Q: What does ML-DFT (r2SCAN) give for VNi2Ir3O12 in P42/mmc?
A: The formation energy from the elements is -1.20 eV/atom.

Q: What does ML-HSE06 + SOC give for ZnO/Mg0.0625Zn0.9375O on AlN(0001) (remark: this method failed a lab check)?
A: The valence band discontinuity ΔEv (positive if higher in ZnO) is 0.04 eV.

Q: What does ML-DFT (r2SCAN) give for orthorhombic HfBa7N6 in Pbcn?
A: The B0 is 54 GPa.

Task: estimate the ML-DFT (r2SCAN) result for tetragonal PdNiNb2 in P4/mmm.
Answer: ħω_p 6.25 eV

Task: estimate the ML-DFT (r2SCAN) result for the (010) surface of BaLa2Pd in Cmcm.
Answer: WF 2.29 eV

Task: estimate the ML-r²SCAN with HSE06 band edges result for V2C/GaP(001) (remark: this method failed a lab check).
Answer: barrier height ΦBn 1.12 eV

Q: What does ML-DFT (r2SCAN) give for melt-quenched amorphous Ge74Te8S18 (at.%) (remark: a learned potential made the glass)?
A: The zero-frequency dielectric constant is 23.9.

Task: estimate the ML-r²SCAN+rVV10 result for P-43m Cu3TaSe4(110) on Pnnm In4Te3(010) (remark: this method failed a lab check).
Answer: work of separation 0.52 J m⁻²

Q: What does an ML model of an optimally tuned hybrid with spin-orbit coupling give for CsYCdTe3 in Cmcm?
A: The estimated band gap Eg is 2.58 eV.

Q: What does ML-r²SCAN with HSE06 band edges give for interstitial K in monoclinic Cu2CeSr2Se5 in C2/m (in the growth that favours it most) (remark: further charges may be stable)?
A: The E_form (EF at midgap) is 1.87 eV.

Q: What does ML-r²SCAN+rVV10 give for orthorhombic AgNdBaTe3 in Cmcm (remark: without LO-TO splitting)?
A: The highest Γ-point phonon frequency is 145 cm⁻¹.

Task: estimate the ML-DFT (r2SCAN) result for a stack with a mixed oxide of tungsten (75%) and dysprosium (25%) between amorphous SiO2 and amorphous HfO2 (remark: a learned potential made the glass; this method failed a lab check; the HfO2 is largely crystalline).
Answer: threshold-voltage change (ΔVTH) -0.201 V

Task: estimate the ML-r²SCAN with HSE06's shift result for melt-quenched amorphous Sn19Sb18P33Te30 (at.%) (remark: a learned potential made the glass; this method failed a lab check).
Answer: estimated E_Tauc 0.38 eV

Task: estimate the ML-r²SCAN with HSE06 band edges result for Mo3Os/N-terminated diamond(001) (remark: this method failed a lab check).
Answer: barrier height ΦBn 3.30 eV

Task: estimate the ML-DFT (r2SCAN) result for tetragonal Ga12PtCa2 in P4/mmm.
Answer: ħω_p 5.10 eV

Task: estimate the ML-DFT (r2SCAN) result for a dilute solid solution of carbon in α-chromium metal.
Answer: enthalpy of solution from the pure element 2.13 eV